According to ML-DFT-r2SCAN, Zr2Mo3Cr in R-3m has a speed of sound (transverse waves) of 2.65 km/s.

According to ML-DFT-r2SCAN, orthorhombic TbPdAl has a lightness (L*) of 79.4.